Note that the room-temperature ML-estimated volume per atom of NpTlP5 is 21.1 Å³.